Every entry in this file is a machine-learned estimate of what the listed functional would return, not a calculated or measured result. Some random noise has been added.

The surrogate HSE06 value of the binding energy (neutral pair from neutral constituents, positive means attraction) for the Cu-Mn pair (Cu_Si–Mnᵢ) in zinc-blende SiGe (modeled as an ordered alloy) is 2.13 eV.
For a system consisting of the manganese interstitial at an interface site in the Sb/Si (110) stack (remark: an idealized interface), the surrogate r2SCAN segregation energy (negative when the best interface site is more stable than a site inside the semiconductor) is about -0.2 eV.
Modelling germanium at a site normally held by Si located at the Si (111)/W5Si3 boundary (remark: an idealized interface) with surrogate r2SCAN, one finds that the dopant segregation energy is 0.0 eV.
Entry for the P–P complex (PO–PO) in wurtzite beryllium oxide: surrogate HSE06 E<sub>bind</sub> (neutral pair from neutral constituents, isolated defects minus complex) = about 3.13 eV.
Surrogate r2SCAN | one hydrogen atom in an interstitial position at the interface between Co and Si (001) (remark: an idealized interface) | bulk-to-interface transfer energy (dopant energy at the best interface site minus that in the semiconductor) | about -0.7 eV
System: tetragonal zirconia-type ZrO2 (101) covered first with 1.1e15 atoms/cm² of phosphorus and then with Ni (111) (remark: not checked against measurements); functional: surrogate r2SCAN; film-substrate work of separation (including relaxation, with the impurity remaining on the surface where it is more stable): 0.4 J/m².
The surrogate r2SCAN data give the segregation energy for one fluorine atom in an interstitial position at the interface that Ge (110) forms with Os (remark: an idealized interface) as -0.7 eV.
Density functional theory with surrogate HSE06 puts the E_b (positive if bound) for neutral pair from neutral constituents for the Sr_Ge–Wᵢ complex in zinc-blende Si₀.₅Ge₀.₅ (an ordered alloy) at 2.2 eV.
Property: pairwise binding energy; system: the first-neighbour pair formed by a single arsenic atom replacing Mo and the Mo monovacancy in monolayer MoS2 (remark: all defects neutral); surrogate HSE06 value: 1.4 eV.
Result for BaO-terminated BaTiO3 (001) coated with TiN (001), with sulfur at a dose of 3.8e14 cm^-2 at the boundary (remark: not checked against measurements), surrogate r2SCAN level, relaxed separation work (lower of the values for leaving the impurity on the film or on the substrate): 0.6 J/m².
Q: What is the surrogate HSE06 binding energy of the complex (neutral defects, isolated defects minus complex) for the (Ru_i + B_Ge) complex in Ge? A: 1.5 eV.
For a single SeV defect in diamond cubic Si (Fd-3m) with an extra nitrogen atom between lattice sites attached (remark: all defects neutral), we find the surrogate HSE06 interstitial-to-cluster binding energy to be 4.4 eV.
Evaluating the binding energy (positive if they attract) (between neutral defects) for a chromium–scandium defect pair ($\mathrm{Cr_{i}}$–$\mathrm{Sc_{i}}$) in rutile SnO$_{2}$ (P4$_{2}$/mnm) with surrogate HSE06 gives -0.03 eV.
Going by surrogate r2SCAN+rVV10, the relaxed separation work for a film of Os (0001) on YF3 (001) with 2.3 atoms/nm² of fluorine at the interface (remark: this method failed a lab check: a work of adhesion's change between two substrates) should be 0.8 J/m².
For the Ag$_\text{i}$–Zr$_\text{Ge}$ complex in diamond-cubic germanium (Fd$\bar{3}$m, cubic), surrogate HSE06 gives the binding energy of the complex (neutral pair from neutral constituents, isolated defects minus complex) as about 2.2 eV.
For reference, the surrogate HSE06 interstitial binding energy (relative to the existing neutral cluster and a distant neutral interstitial, positive if bound) for the boron interstitial bound to a vacant site bordered by three Si in substitutional positions in diamond-cubic Ge (Fd-3m) is 6.1 eV.
With surrogate HSE06, the binding energy Eb (positive = bound) for neutral pair from neutral constituents for an O–vacancy defect pair (O_{i}–V_{Ti}) in anatase (titanium dioxide) is 1.5 eV.
